These calculated values have been blurred a little, so none is exact

1. TaC in Fm-3m, manganese hopping via vacancies, rock-salt, on Ta's site, paired with a vacancy of Ta: approximate r2SCAN (remark: The lowest form has the vacancy as far from the guest as the definition allows, so they may repel, and be kept together only by the definition) energy barrier for diffusion (excluding formation) (in all three dimensions) 4.89 eV
2. MgO in Fm-3m, Na migration by the interstitial mechanism, rock-salt, charge +1: approximate r2SCAN activation energy for migration (in all three dimensions) 0.35 eV
3. SiC in P63mc, Mo on interstitial sites carrying total charge 0, 4H: approximate r2SCAN (remark: The lowest form's or the saddle's largest moves, in the smaller cell and then in HSE06, add up to over 0.8 Å, so HSE06's value is less sure; If the spin changes on the way, to 2 unpaired electrons, the barrier in r2SCAN could be as low as 3.34 eV) rate-limiting migration barrier (within the (0 0 1) plane) 3.87 eV
4. ZrO2 in P21/c, interstitial Ge atom carrying total charge 0, monoclinic: approximate r2SCAN long-range migration barrier (within the (1 0 0) plane) 2.57 eV
5. Ag in Fm-3m, Re_Ag–V_Ag complex, fcc: approximate r2SCAN (remark: The lowest form has the vacancy as far from the guest as the definition allows, so they may repel, and be kept together only by the definition) migration barrier (in all three dimensions) 0.91 eV
6. C in Fd-3m, Ga_i in the +1 charge state, diamond-cubic: approximate r2SCAN migration barrier (along [0 1 1]) 3.46 eV
7. rhombohedral YOF, In atom at an interstitial site in the +3 charge state: approximate HSE06 (remark: r2SCAN's barrier changed by +0.36 eV from the smaller supercell to the larger, so it may not be converged in the cell's size; In r2SCAN the search met a form with two or more host atoms on other elements' sites, 3.2 eV under the path's top; The lowest form's or the saddle's largest moves, in the smaller cell and then in HSE06, add up to over 0.8 Å, so HSE06's value is less sure) energy barrier for diffusion (excluding formation) (within the (0 0 1) plane) 2.85 eV
8. θ-aluminum(III) oxide in C2/m, vanadium hopping between interstitial positions, q = +2, unpaired electrons: 3: approximate HSE06 (remark: r2SCAN's barrier changed by +0.36 eV from the smaller supercell to the larger, so it may not be converged in the cell's size; By the program's test, r2SCAN's top is a crossing of two electronic states, and not a smooth saddle) energy barrier for migration along [0 1 0] 0.62 eV
9. Ga2O3 in C2/m, Al migration by the vacancy mechanism, β-phase, on Ga's site, paired with a vacancy of Ga, charge -3: approximate r2SCAN (remark: r2SCAN's barrier changed by -0.31 eV from the smaller supercell to the larger, so it may not be converged in the cell's size) rate-limiting migration barrier (along [0 1 0]) 2.48 eV
10. monoclinic HfO2, interstitial P atoms [-1]: approximate r2SCAN activation energy for migration (within the (1 0 0) plane) 1.74 eV
11. GaAs, interstitially diffusing Mg in the +2 charge state, zinc-blende: approximate r2SCAN energy barrier for diffusion (excluding formation) (in all three dimensions) 0.58 eV
12. SnO2 in P42/mnm, Br migration by the interstitial mechanism, rutile, charge +1: approximate r2SCAN long-range migration barrier (along [0 0 1]) 0.88 eV
13. Sc2O3 in Ia-3, vacancy-mediated zirconium diffusion, bixbyite, on Sc's site, paired with a vacancy of Sc, charge -2: approximate HSE06 kinetic barrier to long-range diffusion (in all three dimensions) 3.26 eV
14. La2O3 in P-3m1, B interstitial in charge state -1, hexagonal, unpaired electrons: 2: approximate r2SCAN (remark: If the spin changes on the way, to 0 unpaired electrons, the barrier in r2SCAN could be as low as 1.32 eV; If the spin changes on the way, to 0 unpaired electrons, the barrier in HSE06 could be as low as 1.39 eV) migration barrier (within the (0 0 1) plane) 1.27 eV
15. LaAlO3, Ti(i) with charge +2, rhombohedral: approximate HSE06 (remark: At the highest saddle the closed shell isn't the lowest electronic state; If the spin changes on the way, to 2 unpaired electrons, the barrier in r2SCAN could be as low as 0.64 eV; If the spin changes on the way, to 2 unpaired electrons, the barrier in HSE06 could be as low as 0.59 eV) migration barrier (along [1 2 -1]) 1.13 eV
16. ZnSe, Cu_Zn-V_Zn pair in charge state -2, zinc-blende, unpaired electrons: 1: approximate r2SCAN migration barrier (in all three dimensions) 1.37 eV